Machine-learning estimates for known or invented materials (not first-principles results).

When Pd (111) on an YPO4 (100) substrate is calculated with ML-r2SCAN+rVV10 with HSE06 band edges, the n-type barrier height is 4.30 eV.

We ran ML-r2SCAN on W2NaSbO8 (space group P1) and found that its shear modulus G is 28.5 GPa.

We ran ML-LDA on the (0001) surface of Hf2Cd2N (space group P-3m1) and found that its surface energy γ is 1.12 J m-2.

When HfMgBa2Se5 (space group Cmc21) is calculated with ML-r2SCAN+rVV10, the effective mass of holes is 1.12 m₀.